Surrogate-model predictions

When Pmmn TaNi3(010) on R-3m GeSb2Te4(0001) is calculated with ML-predicted r²SCAN+rVV10 (remark: this method failed a lab check: work of separation), the interfacial work of separation is 2.2 J/m2.
We ran ML-predicted r²SCAN+rVV10 on Pm-3m ScPt3(111) on Cmc21 Mg2PN3(100) (remark: this method failed a lab check: work of separation) and found that its interfacial work of separation is 1.6 J/m2.
We ran ML-predicted r²SCAN+rVV10 on a LiPd(0001)/Cu3Al(100) stack and found that its interfacial work of separation is 3.2 J/m2.
We ran ML-predicted r²SCAN+rVV10 on a silicon(100)/Mg3NF3(100) stack and found that its interfacial work of separation is 1.1 J/m2.
We ran ML-predicted r²SCAN+rVV10 on an orthorhombic strontium zirconate (010)/copper(I) sulfide (101) stack and found that its interfacial work of separation is 0.9 J/m2.
We ran ML-predicted r²SCAN+rVV10 on a zinc selenide (111)A/barium trisulfide (100) stack and found that its interfacial work of separation is 0.7 J/m2.
We ran ML-predicted r²SCAN+rVV10 on a cobalt aluminide (110)/barium tungstate (101) stack (remark: this method failed a lab check: work of separation) and found that its interfacial work of separation is 0.4 J/m2.
We ran ML-predicted r²SCAN+rVV10 on an Ag3Sn(001)/zirconium germanate (112) stack (remark: this method failed a lab check: work of separation) and found that its interfacial work of separation is 0.9 J/m2.